Within ML-r2SCAN with HSE06 band edges, HfGe2 deposited on GaAs(001) (remark: this method failed a lab check) is found to have an electron barrier of 0.6 eV.

VB2 deposited on Si(001) was studied in ML-r2SCAN with HSE06 band edges (remark: this method failed a lab check), where its electron barrier equals 0.5 eV.

Within ML-r2SCAN with HSE06 band edges, TiCu2Al deposited on 6H-SiC(0001) (remark: this method failed a lab check) is found to have an electron barrier of 1.0 eV.

Within ML-r2SCAN with HSE06 band edges, TiTe deposited on AlN(0001) (remark: this method failed a lab check) is found to have an electron barrier of 1.5 eV.

LaRh2 deposited on GaSb(001) was studied in ML-r2SCAN with HSE06 band edges (remark: this method failed a lab check), where its electron barrier equals 0.2 eV.

Nb3Au2 on α-Ga2O3(0001) was studied in ML-r2SCAN with HSE06 band edges (remark: this method failed a lab check), where its electron barrier equals 0.4 eV.

Within ML-r2SCAN with HSE06 band edges, V3Pd deposited on 4H-SiC(000-1) (remark: this method failed a lab check) is found to have an electron barrier of 1.2 eV.

Within ML-r2SCAN with HSE06 band edges, Er5Si3 deposited on AlN(000-1) (remark: this method failed a lab check; 4f levels left out) is found to have an electron barrier of 2.4 eV.

Within ML-r2SCAN with HSE06 band edges, ScZn12 deposited on AlGaN2(000-1) (remark: this method failed a lab check) is found to have an electron barrier of 2.2 eV.

ScCu2Ga deposited on AlN(10-10) was studied in ML-r2SCAN with HSE06 band edges (remark: this method failed a lab check), where its electron barrier equals 2.4 eV.

Within ML-r2SCAN with HSE06 band edges, NbIr3 deposited on Cd2SeTe(001) (remark: this method failed a lab check) is found to have an electron barrier of 0.2 eV.

Within ML-r2SCAN with HSE06 band edges, ScPd3 deposited on GaP(001) (remark: this method failed a lab check) is found to have an electron barrier of 1.0 eV.

Lu deposited on Si(110) was studied in ML-r2SCAN with HSE06 band edges (remark: this method failed a lab check), where its electron barrier equals 0.4 eV.

Nb3Rh deposited on GaAs(110) was studied in ML-r2SCAN with HSE06 band edges (remark: this method failed a lab check), where its electron barrier equals 0.5 eV.

Zr2Si deposited on AlN(0001) was studied in ML-r2SCAN with HSE06 band edges (remark: this method failed a lab check), where its electron barrier equals 2.5 eV.

Within ML-r2SCAN with HSE06 band edges, ZrSi deposited on AlN(10-10) (remark: this method failed a lab check) is found to have an electron barrier of 2.5 eV.